{"formula": "monoclinic Y2BiCeO6", "sg": "#12", "xc": "ML-r2SCAN+U", "modulus of rigidity [GPa]": 50}
{"formula": "tetragonal AcVO4", "sg": "#141", "case": "neutral point defect Vac_Ac, in the actinium-rich limit", "xc": "ML-DFT (r2SCAN)", "E_form [eV]": 15.33}
{"formula": "BiCu2SbS4", "sg": "Cm", "case": "Te on Sb's site, in the growth that favours it most", "xc": "ML-r2SCAN+rVV10 with HSE06 band edges", "remark": "further charges may be stable", "formation energy with the Fermi level at midgap [eV]": 1.01}
{"formula": "HfSe3 (2L)", "xc": "ML-r2SCAN+rVV10", "remark": "this method failed a lab check", "work of separation [J/m^2]": 0.339}
{"formula": "monoclinic Rb3NaO2", "sg": "#12", "xc": "ML-hybrid DFT (HSE06)", "estimated E_g [eV]": 2.78}
{"formula": "orthorhombic Ag2BaSnSe4(001)/tetragonal Cs2HgO2(110) stack", "xc": "ML-r2SCAN+rVV10 with HSE06 band edges", "VBO (Ag2BaSnSe4 − Cs2HgO2) [eV]": 1.61}
{"formula": "a-SiO2/a-HfO2 heterostructure with a ternary oxide interlayer of 75 cation% Cs and 25 cation% Ta", "xc": "ML-DFT (r2SCAN)", "remark": "a learned potential made the glass; this method failed a lab check; the HfO2 is largely crystalline", "threshold voltage shift [V]": -1.679}
{"formula": "C2/c Y2SiO5(10-1) on Fm-3m SnS(100)", "xc": "ML-r2SCAN+rVV10", "remark": "this method failed a lab check", "work of separation [J/m^2]": 0.61}
{"formula": "Ga4SiS4", "sg": "Pa-3", "case": "at 300 K", "xc": "ML-r2SCAN+rVV10", "lattice contribution to thermal conductivity in the isotopically pure limit [W m⁻¹ K⁻¹]": 10.3}
{"formula": "orthorhombic ErScAl2O6", "sg": "#26", "xc": "ML-DFT (r2SCAN)", "high-frequency dielectric constant ε_∞ (r2SCAN)": 3.98}
{"formula": "orthorhombic SnTmO2Br", "sg": "#63", "case": "(010)-oriented surface", "xc": "ML-DFT (r2SCAN)", "surface energy σ [J/m^2]": 0.29}
{"formula": "monoclinic LaGaWO6", "sg": "#13", "xc": "ML-r2SCAN+rVV10", "estimated E_g [eV]": 3.45}
{"formula": "tetragonal MgGeSb2", "sg": "#122", "xc": "ML-r2SCAN and r2SCAN+rVV10", "static relative permittivity": 14.5}
{"formula": "cubic Al7Ga9Bi2Rh4", "sg": "#221", "xc": "ML-DFT (r2SCAN)", "plasma energy [eV]": 3.57}
{"formula": "orthorhombic Li(NH3)Br", "sg": "#36", "xc": "ML-r2SCAN and r2SCAN+rVV10", "electronic dielectric constant": 2.58}
{"formula": "F-43m InSb(110) on Fddd Ag2SeO4(001)", "xc": "ML-r2SCAN+rVV10 with HSE06 band edges", "VBO (InSb − Ag2SeO4) [eV]": 1.73}
{"formula": "orthorhombic Pd3As2P4", "sg": "#61", "xc": "ML-DFT (r2SCAN)", "plasma energy [eV]": 2.00}
{"formula": "rhombohedral KNdO2", "sg": "#166", "case": "point defect V_O", "xc": "ML-r2SCAN+rVV10 with HSE06 band edges", "remark": "further charges may be stable; 4f levels left out", "donor level (+1/0) above E_v [eV]": 4.16}
{"formula": "amorphous Zr0.6Hf0.4O2 on Si", "xc": "ML-r2SCAN with hybrid band edges", "remark": "a learned potential made the glass; this method failed a lab check", "conduction band discontinuity (barrier for electrons) [eV]": 1.21}
{"formula": "trigonal Fe5Cu2Pd4Pt2", "sg": "#156", "xc": "ML-DFT (r2SCAN)", "formation energy from the elements [eV/atom]": -0.14}
{"formula": "Hf10SnPC5", "sg": "Cm", "xc": "ML-DFT (r2SCAN)", "estimated E_g [eV]": 0.00}
{"formula": "orthorhombic PtRuNb8F24", "sg": "#35", "case": "(010)-oriented surface", "xc": "ML-r2SCAN+rVV10", "IP [eV]": 5.13}
{"formula": "amorphous As56S35Sb9", "xc": "ML-r2SCAN+D3", "remark": "a learned potential made the glass", "formation energy [eV/atom]": 0.01}
{"formula": "DyNi9In2", "sg": "P4/mbm", "xc": "ML-DFT (r2SCAN)", "room-temperature resistivity [micro-ohm cm]": 21.6}
{"formula": "Ga0.25In0.75P/Hg0.1875Zn0.25Cd0.3125Mg0.25Se interface on a (001) AlAs0.125P0.875 substrate", "xc": "ML-HSE06 + spin-orbit coupling", "remark": "this method failed a lab check", "CBO (Hg0.1875Zn0.25Cd0.3125Mg0.25Se − In0.75Ga0.25P) [eV]": -0.42}
{"formula": "rutile-type TiO2(101)/Pd(111) interface", "xc": "ML-r2SCAN+rVV10", "remark": "this method failed a lab check", "work of separation [J/m^2]": 1.22}
{"formula": "ZrN(100) contact to monolayer GeS", "xc": "ML-r2SCAN+rVV10 with HSE06 band edges", "remark": "this method failed a lab check", "Schottky barrier Φ_n [eV]": 0.38}
{"formula": "amorphous Se43Sb33Te24", "xc": "ML-r2SCAN+rVV10", "remark": "a learned potential made the glass", "mass density ρ_m [g/cc]": 5.43}
{"formula": "rhombohedral Ba7As(SrO3)6", "sg": "#148", "xc": "ML-DFT (r2SCAN)", "remark": "without LO-TO splitting", "highest-frequency Γ mode without LO–TO splitting [cm^-1]": 703}
{"formula": "orthorhombic NaTaO3", "sg": "#62", "case": "(001)-oriented surface", "xc": "ML-DFT (r2SCAN)", "surface energy σ [J/m^2]": 1.14}
{"formula": "monolayer SnS on HfSiS", "xc": "ML-r2SCAN+rVV10 with HSE06 band edges", "remark": "this method failed a lab check", "Schottky barrier Φ_n [eV]": 1.60}
{"formula": "c-BN(110)–LaRh3 interface", "xc": "ML-r2SCAN with HSE06 band edges", "remark": "this method failed a lab check", "Schottky barrier Φ_n [eV]": 2.31}